Machine-learning estimates, not calculations

cubic CaF2 (111) covered by rhombohedral RbLuO2 (0001) by ML-estimated r2SCAN+rVV10 → work of separation 0.23 J/m²
La (111)/ZrN (110) interface by ML-estimated r2SCAN+rVV10 (remark: this method has passed no lab check, and failed one on pairs that react) → work of separation 2.94 J/m²
Zn (0001)/PdSi (011) interface by ML-estimated r2SCAN+rVV10 (remark: this method has passed no lab check, and failed one on pairs that react) → work of separation 1.71 J/m²
rhombohedral PrAlO3 (01-12) covered by orthorhombic SrCO3 (101) by ML-estimated r2SCAN+rVV10 → work of separation 1.29 J/m²
tetragonal FePt (101) covered by cubic VTc (100) by ML-estimated r2SCAN+rVV10 → work of separation 4.72 J/m²
tetragonal HfO2 (001) covered by cubic Mo3Ga (100) by ML-estimated r2SCAN+rVV10 (remark: this method failed a lab check: work of separation) → work of separation 1.85 J/m²
cubic CsCl (110) covered by tetragonal Nb5Se4 (100) by ML-estimated r2SCAN+rVV10 (remark: this method failed a lab check: work of separation) → work of separation 0.17 J/m²
R-3m Bi(01-12) on Pm-3m MgPd(110) by ML-estimated r2SCAN+rVV10 → work of separation 1.42 J/m²
La (111)/BaWO4 (101) interface by ML-estimated r2SCAN+rVV10 (remark: this method failed a lab check: a work of adhesion's change between two substrates) → work of separation 0.86 J/m²
La (001)/ZrSi2 (001) interface by ML-estimated r2SCAN+rVV10 (remark: this method has passed no lab check, and failed one on pairs that react) → work of separation 2.44 J/m²
cubic RuAl (100) covered by cubic Mo3Si (110) by ML-estimated r2SCAN+rVV10 → work of separation 5.85 J/m²
Fm-3m Cs2GeF6(111) on Fd-3m C(110) by ML-estimated r2SCAN+rVV10 → work of separation 0.33 J/m²